Product: AsCdSe$_{3}$
ML-estimated coefficient of thermal conductivity: 0.56 W/(m K)